formula; method; remark; Schottky barrier height for electrons [eV]
Rh2Sn/ZnTe(001) interface; ML-r²SCAN with HSE06 band edges; this method failed a lab check; 1.4